Rough figures, taken from calculations and perturbed at random

compound	space group	system	theory	remark	result
zincite (ZnO)	-	vacancy of O next to a vacancy of O	approximate HSE06	-	ε(+2/0) − E_V 1.85 eV
beta-Si3N4	-	complex of P at a Si site and a Si vacancy	approximate HSE06	the host may rearrange around P_Si–v_Si(0); the host may rearrange around P_Si–v_Si(-1); P_Si–v_Si can rearrange into a lower defect	distance of the 0/-1 level below the conduction band 5.09 eV
wurtzite GaN	-	complex of Ca replacing a Ga atom and a H_i interstitial	approximate HSE06	-	transition level above valence band (+1/0) 0.24 eV
bixbyite In2O3	Ia-3	C at an O site paired with a F atom at an interstitial site	approximate HSE06	C_O–F_i(+3) can rearrange into a lower defect; C_O–F_i(+3) may not be converged; C_O(+6) may not be converged; F_i(+1) can rearrange into a lower defect; F_i can rearrange into a lower defect	binding energy (positive if they attract) (Fermi level at the host's own trapped hole's level) -2.13 eV
hafnon, HfSiO4	-	V_Hf-H_i complex	approximate HSE06	v_Hf–H_i(-5) may not be converged; v_Hf(-4) may not be converged	pair binding energy for a Fermi level at the conduction band's bottom -1.03 eV
4H-SiC	-	interstitial C next to interstitial C	approximate HSE06	-	pair binding energy (C_i(0) + C_i(+1) → C_i–C_i(+1)) 4.81 eV
GaAs	-	+2 state of Zr atom at an interstitial site, zinc-blende, unpaired electrons: 2	approximate HSE06	The search reached its limit of time before it had tried every likely hop, so a lower path is likelier than usual; If the spin changes on the way, to 0 unpaired electrons, the barrier in r2SCAN could be as low as 1.20 eV; If the spin changes on the way, to 0 unpaired electrons, the barrier in HSE06 could be as low as 1.32 eV	migration barrier (in all three dimensions) 1.67 eV
baddeleyite-type HfO2	-	zirconium in place of one hafnium atom paired with an oxygen atom at an interstitial site	approximate HSE06	-	0/-2 thermodynamic level below the CBM 3.47 eV
2H-MoS2	P63/mmc	nearest-neighbor pair of a P_S substitution and a C_S substitution	approximate HSE06	-	complex binding energy for total charge -1 0.93 eV
silicon	-	nearest-neighbour configuration of the Sn-on-Si substitution and a single Bi atom replacing Si	approximate HSE06	-	binding energy of the neutral pair -0.31 eV
ZrSiO4	I41/amd	nearest-neighbor pair of a V_Si vacancy and P at a Si site	approximate HSE06	the host may rearrange around P_Si–v_Si(+3); P_Si–v_Si(+3) has rearranged away from the named sites; P_Si–v_Si can rearrange into a lower defect; a lower state of P_Si–v_Si(+3) may be missing; v_Si(0) can rearrange into a lower defect; the host may rearrange around v_Si(0); v_Si can rearrange into a lower defect	reaction energy gain for P_Si(+1) + v_Si(0) + 2 h⁺ → P_Si–v_Si(+3) 1.82 eV
wurtzite AlN	P63mc	Hf_Al-Hf_Al pair	approximate HSE06	-	binding energy associated with Hf_Al(+1) + Hf_Al(+1) → Hf_Al–Hf_Al(+2) -1.13 eV
CdTe	F-43m	Si atom at an interstitial site carrying total charge +2, zinc-blende	approximate r2SCAN	-	hopping barrier for long-range diffusion (in all three dimensions) 0.9 eV
monoclinic ZrO2	-	Ga on Zr's site next to interstitial F	approximate HSE06	the host may rearrange around F_i(0); F_i can rearrange into a lower defect	binding energy of the neutral pair 1.88 eV
rutile SnO2	-	substitutional Mg on the Sn sublattice	approximate HSE06	the host may rearrange around Mg_Sn(+1)	charge transition level (+1/0) below the conduction band minimum 2.94 eV
Ga2O3	-	Ta on interstitial sites with charge +3, β-phase	approximate HSE06	In r2SCAN a form with the displaced host atom further from the guest, or the host further rearranged, lies up to 0.5 eV below the lowest compact form	migration enthalpy (along [0 0 1]) 1.18 eV
LiTaO3	R3c	Si(i) [+4], rhombohedral	approximate r2SCAN	-	migration barrier (in all three dimensions) 2.61 eV
BeO	P63mc	Na migration by the vacancy mechanism, wurtzite, on Be's site, paired with a vacancy of Be, charge -3	approximate r2SCAN	The guest and the vacancy have formal charges of one sign, so they may repel, and be kept together only by the definition	diffusion barrier (within the (0 0 1) plane) 2.08 eV
θ-Al2O3	-	Si in place of one Al atom paired with interstitial H	approximate HSE06	-	E(+2/0) − E_VBM 4.26 eV
α-quartz SiO2	P3221	N replacing an O atom	approximate HSE06	-	location of ε(0/-1) above the valence band edge 3.52 eV
CaF2	-	mobile interstitial Zn in charge state 0, fluorite-type	approximate r2SCAN	-	kinetic barrier to long-range diffusion (in all three dimensions) 1.24 eV
HfZrO4	Pc	migration of interstitial arsenic, ordered ferroelectric, charge +5	approximate HSE06	-	migration barrier (along [1 0 0]) 2.59 eV
cubic Sc2O3	Ia-3	N on the O sublattice paired with one F atom in place of a host O atom at nearest-neighbour distance	approximate HSE06	-	binding energy (attraction positive) for F_O(+1) + N_O(+2) → F_O–N_O(+3) -0.39 eV
MgO	Fm-3m	interstitial Ti atom with charge +2, rock-salt, unpaired electrons: 2	approximate r2SCAN	In r2SCAN a form with the displaced host atom further from the guest, or the host further rearranged, lies up to 0.2 eV below the lowest compact form	migration barrier (in all three dimensions) 0.29 eV
rhombohedral LaAlO3	R-3c	nearest-neighbor pair of a vacancy on the La site and Hf on the Al site	approximate HSE06	-	binding energy (positive if they attract) (Fermi level at the conduction band's bottom) 0.49 eV
InGaZnO4	P2/m	Sn on In's site next to W on In's site, an ordered alloy	approximate HSE06	-	pair binding energy at total charge +2 -0.62 eV
zinc-blende AlAs	-	O on As's site next to Te on As's site	approximate HSE06	the host may rearrange around O_As–Te_As(0)	binding energy (attraction positive) for O_As(-1) + Te_As(+1) → O_As–Te_As(0) 0.62 eV
bixbyite Y2O3	-	F on O's site next to Hf on Y's site	approximate HSE06	-	reaction energy gain for F_O(-1) + Hf_Y(-1) → F_O–Hf_Y(-2) -0.12 eV
GaSb-I	-	Si_Sb substitution beside Si in place of one Sb atom	approximate HSE06	-	binding energy (positive if they attract) (Fermi level at mid-gap) -0.2 eV
TiC	-	interstitial H atom, rock-salt	approximate r2SCAN	-	energy barrier for diffusion (excluding formation) (in all three dimensions) 0.8 eV
zinc-blende SiGe	-	one B atom in place of a host Ge atom in the first coordination shell of an empty Ge lattice site, an ordered alloy	approximate HSE06	B_Ge–v_Ge(-1) can rearrange into a lower defect; B_Ge–v_Ge(-2) can rearrange into a lower defect	energy of the -1/-2 transition above the valence band top 0.92 eV
TiSi2	Fddd	Pd(Ti) diffusing via V(Ti), C54	approximate r2SCAN	-	rate-limiting migration barrier (in all three dimensions) 3.85 eV